Machine-learning estimates.

When Ge5H8Br2O2 [Pnma] is calculated with ML-r2SCAN+rVV10, the mean electron effective mass is 0.91 electron masses. We ran ML-r2SCAN+rVV10 on Li2RbPTe4 [I-42m] and found that its mean electron effective mass is 0.38 electron masses. We ran ML-r2SCAN on SnSc3RbS7 [P63] and found that its mean electron effective mass is 1.12 electron masses. We ran ML-r2SCAN+rVV10 on Bi2RbCs2Br9 [P-3m1] and found that its mean electron effective mass is 0.44 electron masses. We ran ML-r2SCAN on Al2SiO5 [Pnma] and found that its mean electron effective mass is 0.43 electron masses. We ran ML-r2SCAN+U+rVV10 on Sn2CaI6 [P-31m] and found that its mean electron effective mass is 0.59 electron masses. When EuBe3O4 [P-62c] is calculated with ML-r2SCAN, the mean electron effective mass is 0.56 electron masses. We ran ML-r2SCAN+U+rVV10 on InNiBr2Cl [P63/mmc] and found that its mean electron effective mass is 3.6 electron masses. We ran ML-r2SCAN on RaSrRb2F6 [Fm-3m] and found that its mean electron effective mass is 0.49 electron masses. When NbSnCoO6 [P42nm] is calculated with ML-r2SCAN+U, the mean electron effective mass is 1.95 electron masses. We ran ML-r2SCAN on CsHPO3F [P-1] and found that its mean electron effective mass is 0.50 electron masses. We ran ML-r2SCAN+rVV10 on BrO2 [Pbca] and found that its mean electron effective mass is 1.16 electron masses. We ran ML-r2SCAN+rVV10 on Sn2RbCs3Te2Se4 [C2/m] and found that its mean electron effective mass is 0.76 electron masses. We ran ML-r2SCAN+U on NiCo4MgSbO8F9 [P1] and found that its mean electron effective mass is 9.2 electron masses. When GaCd2AgS4 [I-42m] is calculated with ML-r2SCAN+rVV10, the mean electron effective mass is 0.179 electron masses. We ran ML-r2SCAN on MgGa4S7 [Pmn21] and found that its mean electron effective mass is 0.37 electron masses. We ran ML-r2SCAN on TaBi(CO4)2 [R-3] and found that its mean electron effective mass is 1.68 electron masses. When GdScO2I2 [P4mm] is calculated with ML-r2SCAN+rVV10, the mean electron effective mass is 6.6 electron masses. We ran ML-r2SCAN on K2TcOCl5 [Pnma] and found that its mean electron effective mass is 10.2 electron masses. When IrPaSi [F-43m] is calculated with ML-r2SCAN, the mean electron effective mass is 0.72 electron masses. When Al4HfSr2Sb2O15 [Pm] is calculated with ML-r2SCAN, the mean electron effective mass is 0.50 electron masses. When SnIn2Cs2O6 [C2/m] is calculated with ML-r2SCAN, the mean electron effective mass is 0.35 electron masses. When MnMgTe2 [Pna21] is calculated with ML-r2SCAN+rVV10, the mean electron effective mass is 2.25 electron masses. When MnCs6Te4 [P63mc] is calculated with ML-r2SCAN+rVV10, the mean electron effective mass is 0.41 electron masses. When C32H22Ti2 [P-1] is calculated with ML-r2SCAN+rVV10, the mean electron effective mass is 6.1 electron masses. When CuCaKH4 [P-3m1] is calculated with ML-r2SCAN, the mean electron effective mass is 0.70 electron masses. We ran ML-r2SCAN+rVV10 on BeRb2Cl4 [P21/c] and found that its mean electron effective mass is 0.43 electron masses. We ran ML-r2SCAN on P2O5 [P-1] and found that its mean electron effective mass is 0.59 electron masses. We ran ML-r2SCAN+rVV10 on H31C21N11O7 [P2] and found that its mean electron effective mass is 12.5 electron masses. We ran ML-r2SCAN+rVV10 on HgPbCsBr5 [C2/c] and found that its mean electron effective mass is 0.64 electron masses. We ran ML-r2SCAN on Hf2Pr6O6S7 [P21/m] and found that its mean electron effective mass is 0.93 electron masses. When CdCuAgGeTe4 [I-4] (carriers: electrons) is calculated with ML-HSE06 with spin-orbit coupling where it matters, over all directions, the mean electron effective mass is 0.135 electron masses.